# Learned estimates of DFT results for known or invented materials (not simulated directly)

When KSr5Al2B5O16 (Ama2) is calculated with ML-HSE06, the optical permittivity ε_opt is 2.76.